{"compound": "Zr3PtGa3Ge2", "space_group": "#174", "method": "ML-DFT-r2SCAN", "wavelength (dip in reflectance) [nm]": 491}
{"compound": "MgBe2N2 (0001) (P-3m1)/CsICl2 (01-12) (R-3m) stack", "method": "ML-r²SCAN+rVV10", "shortest distance across [Å]": 2.45}